# ML estimates for known or invented materials (not first-principles results)

FeAg9Ge2 (iron silver germanide) (P4/mmm) | ML-r²SCAN | Pugh's ductility index (B/G) 4.10
Y2Mn3CrSi4 (yttrium manganese chromium silicide) (P-4m2) | ML-r²SCAN | Pugh's ductility index (B/G) 1.30
calcium disulphide (Pnnm) | ML-r²SCAN | Pugh's ductility index (B/G) 2.12
Mg[Al(OH)4]Cl (P4/n) | ML-r²SCAN | Pugh's ductility index (B/G) 1.70
intermetallic Pb6InAl (P4/mmm) | ML-r²SCAN | Pugh's ductility index (B/G) 6.41
intermetallic Sc2Cu4Ga3Sn (P-4m2) | ML-r²SCAN | Pugh's ductility index (B/G) 2.76
Ca2AgSb2 (calcium silver antimonide) (C2/m) | ML-r2SCAN+rVV10 | Pugh's ductility index (B/G) 2.26
intermetallic Sr2MgPt2Al (Ibam) | ML-r²SCAN | Pugh's ductility index (B/G) 2.50
Ti3MoB2 (titanium molybdenum boride) (P-3m1) | ML-r²SCAN | Pugh's ductility index (B/G) 1.80
intermetallic Y5Rh2Ag (I4/mcm) | ML-r²SCAN | Pugh's ductility index (B/G) 3.70
PtIrO4 (platinum iridium oxide) (P2_1/c) | ML-r²SCAN | Pugh's ductility index (B/G) 2.46
O2RuAsSi (C2/m) | ML-r²SCAN | Pugh's ductility index (B/G) 1.95
intermetallic La3Ag3Al2 (Cm) | ML-r²SCAN | Pugh's ductility index (B/G) 3.06
TlPbCeBr6 (P1) | ML-r2SCAN+U+rVV10 | Pugh's ductility index (B/G) 2.50
CaPd6Ge4 (calcium palladium germanide) (P-6m2) | ML-r²SCAN | Pugh's ductility index (B/G) 3.45
Cu5C3N (P3m1) | ML-r²SCAN | Pugh's ductility index (B/G) 2.49
strontium sulphate (P2_1/c) | ML-r²SCAN | Pugh's ductility index (B/G) 1.97
GaCoCu12GeB (R3m) | ML-r²SCAN | Pugh's ductility index (B/G) 2.93
intermetallic SrMn6Sn6 (P6/mmm) | ML-r²SCAN | Pugh's ductility index (B/G) 1.28
intermetallic CeCa4 (I4/mmm) | ML-r²SCAN | Pugh's ductility index (B/G) 1.71
Ba14LiSbPPd12 (R-3m) | ML-r²SCAN | Pugh's ductility index (B/G) 2.33
C11H13N2O5TeZn (P2_1) | ML-r2SCAN+rVV10 | Pugh's ductility index (B/G) 2.31
intermetallic YNbSr6 (P4/mmm) | ML-r²SCAN | Pugh's ductility index (B/G) 1.80
Cs7TlRe8Cl24O8 (P21/m) | ML-r2SCAN+rVV10 | Pugh's ductility index (B/G) 2.17
Ni3GeO4 (P4_2/m) | ML-r²SCAN | Pugh's ductility index (B/G) 3.01
intermetallic Y3Cu15Ni6Ag (Pm) | ML-r²SCAN | Pugh's ductility index (B/G) 2.63
Eu4SCl6 (P6_3mc) | ML-r2SCAN+rVV10 | Pugh's ductility index (B/G) 2.34
LaAu3C3 (lanthanum gold carbide) (P2_1/m) | ML-r²SCAN | Pugh's ductility index (B/G) 3.05
intermetallic Na6ScMg12 (P-6m2) | ML-r2SCAN+U+rVV10 | Pugh's ductility index (B/G) 1.95
Sr2Tl4As3O2 (I4/mmm) | ML-r²SCAN | Pugh's ductility index (B/G) 2.65
intermetallic Li2La20Mg10Sc3 (Cm) | ML-r²SCAN | Pugh's ductility index (B/G) 1.83
intermetallic CaNi5Al7 (Imm2) | ML-r²SCAN | Pugh's ductility index (B/G) 1.59